{"compound": "Ca-Au compound Ca₅Au₆", "space_group": "Immm", "method": "ML-r2SCAN meta-GGA", "shear modulus [GPa]": 20.5}
{"compound": "Ti₃Nb₂₁TeS₇", "space_group": "P3m1", "method": "ML-r2SCAN meta-GGA", "predicted band gap [eV]": 0.00}